Surrogate-model predictions

With ML-predicted HSE06, we obtain for the (Mg_Si + Cu_i) complex in alpha-quartz silica (P3221, no. 154) a pair binding energy (positive = bound) for Mg_Si^2- + Cu_i^+ ⇌ (Mg_Si–Cu_i)^- of 2.9 eV.
Calculations on As migration by the vacancy mechanism in Al2O3 (R-3c) (corundum, on O's site, paired with a vacancy of O, charge +3) with ML-predicted r2SCAN yield a migration barrier of 2.7 eV.
Calculations on the (Mg_Al + Fe_i) complex in wurtzite aluminum nitride with ML-HSE06 yield a pair binding energy (positive = bound) for Mg_Al^- + Fe_i^+ ⇌ (Mg_Al–Fe_i)^0 of 0.89 eV.
Calculations on the (As_Si + S_C) complex in 4H-silicon carbide with ML-HSE06 yield a pair binding energy (positive = bound) for As_Si^+ + S_C^2+ ⇌ (As_Si–S_C)^3+ of -1.49 eV.